Estimated by a model fitted to DFT

Compound & Theory & Remark & W$_{sep}$ [J/m²] \\
\hline
V$_{2}$GaC(0001) (P6$_{3}$/mmc) with a Ni$_{3}$Ge(111) (Pm-3m) overlayer & ML-predicted r2SCAN+rVV10 & - & 5.2 \\
Sr$_{2}$Ta$_{2}$O$_{7}$(010) (Cmcm) with a RuB$_{2}$(110) (Pmmn) overlayer & ML-predicted r2SCAN+rVV10 & this method failed a lab check: work of separation & 1.2 \\
YSb(100) (Fm-3m) with a Cu$_{15}$Si$_{4}$(100) (I-43d) overlayer & ML-predicted r2SCAN+rVV10 & - & 1.7 \\
Ti(0001) on a tetragonal zirconia-type HfO$_{2}$(001) substrate & ML-predicted r2SCAN+rVV10 & this method failed a lab check: a work of adhesion's change between two substrates & 3.1 \\
Sc$_{2}$O$_{2}$S(0001) (P6$_{3}$/mmc) with a SrSi$_{6}$N$_{8}$(010) (Imm2) overlayer & ML-predicted r2SCAN+rVV10 & - & 2.1 \\
P63/mmc Be(0001) on R-3c Al2O3(11-23) & ML-predicted r2SCAN+rVV10 & this method failed a lab check: work of separation & 1.5 \\
W$_{2}$C(010) (Pbcn) with a Ni$_{3}$C(01-12) (R-3c) overlayer & ML-predicted r2SCAN+rVV10 & - & 5.4 \\
Ra(110) (Im-3m) with a Ni$_{2}$In$_{3}$(10-10) (P-3m1) overlayer & ML-predicted r2SCAN+rVV10 & - & 1.7 \\
CdAs$_{2}$(110) (I4$_{1}$22) with a GeSe(100) (Pnma) overlayer & ML-predicted r2SCAN+rVV10 & - & 0.7 \\
Cu$_{2}$CdSiS$_{4}$(010) (Pmn2$_{1}$) with a NbN(100) (Fm-3m) overlayer & ML-predicted r2SCAN+rVV10 & this method failed a lab check: work of separation & 0.9 \\
CoSn(10-10) (P6/mmm) with a TiTe$_{2}$(0001) (P-3m1) overlayer & ML-predicted r2SCAN+rVV10 & - & 1.1 \\
Bi$_{4}$Se$_{3}$(0001) (R-3m) with a Ti$_{5}$Te$_{4}$(110) (I4/m) overlayer & ML-predicted r2SCAN+rVV10 & - & 0.5 \\
AlInP$_{2}$(001) (P-4m2) [zincblende (100)] with a Mo$_{3}$Ge(100) (Pm-3n) overlayer & ML-predicted r2SCAN+rVV10 & this method failed a lab check: work of separation & 2.5 \\
Xe(100) (Fm-3m) with a CsAu(110) (Pm-3m) overlayer & ML-predicted r2SCAN+rVV10 & - & 0.2 \\
C2/m NbSb2(10-1) on P-3m1 Ac2O3(0001) & ML-predicted r2SCAN+rVV10 & this method failed a lab check: work of separation & 0.9 \\
SrF$_{2}$(111) (Fm-3m) with an Al$_{2}$O$_{3}$(01-12) (R-3c) overlayer & ML-predicted r2SCAN+rVV10 & - & 1.4 \\
Pnma NiSi(111) on Pnma BiCuS2(001) & ML-predicted r2SCAN+rVV10 & this method failed a lab check: work of separation & 1.7 \\
Re(0001) on Ta3N5(110) (pseudobrookite structure) & ML-predicted r2SCAN+rVV10 & this method failed its lab check & 2.8 \\
YSi$_{2}$(10-10) (P6/mmm) with a Cu(110) (Fm-3m) overlayer & ML-predicted r2SCAN+rVV10 & - & 2.8 \\
Fe$_{3}$Si(100) (Fm-3m) with a Co$_{2}$AlSi$_{2}$(0001) (P-3m1) overlayer & ML-predicted r2SCAN+rVV10 & - & 4.1 \\
Au(001) on a Sn-terminated Ti$_{2}$SnC(0001) substrate & ML-predicted r2SCAN+rVV10 & this method has passed no lab check, and failed one on pairs that react & 2.1 \\
Tl(10-11) (P6$_{3}$/mmc) with a NdMg$_{2}$(111) (Fd-3m) overlayer & ML-predicted r2SCAN+rVV10 & - & 1.5 \\
R-3m MoB2(10-14) on I4/mmm K2MgH4(001) & ML-predicted r2SCAN+rVV10 & this method failed a lab check: work of separation & 0.9 \\
AlSb(111)A (F-43m) with a WN(0001) (P-6m2) overlayer & ML-predicted r2SCAN+rVV10 & this method failed a lab check: work of separation & 3.1 \\